Machine-learned estimates follow: all values approximate what the named method would give, and none is a calculation or measurement. Some random noise has been added.

In this work, the stepwise interstitial binding energy for the Li interstitial bound to the dopant-decorated vacancy Te2V in Si (remark: all defects neutral) at the ML-predicted HSE06 level is 1.3 eV.
The value we adopt for the ML-predicted HSE06 pair dissociation energy (energy needed to split the neutral pair into isolated neutral defects) of the nearest-neighbour pair of interstitial Al and the Mn_i defect in SiGe (F-43m) is 1.10 eV.
Applied to an extra B atom between lattice sites held at the Sn4V complex in Si, ML-predicted HSE06 gives the incremental binding energy (separate cluster and interstitial minus the combined complex, all neutral) as 4.14 eV.
We report the ML-predicted HSE06 pair dissociation energy (energy needed to split the neutral pair into isolated neutral defects) for the 1NN complex of an extra S atom between lattice sites with the Ni-on-Si substitution in SiGe (F-43m) as 0.8 eV.
The short answer is that the ML-predicted HSE06 pair stabilization energy (energy saved by combining two neutral defects into a neutral complex) for vanadium at a site normally held by Si next to the Sr_Si substitutional defect in SiGe, ordered as zinc blende (the real alloy is random) is 1.7 eV.
With ML-predicted HSE06, the complex binding energy (sum of the two neutral formation energies minus that of the neutral pair) for the Al_i defect with C substituting for Ge as its nearest neighbour in germanium is 1.36 eV.
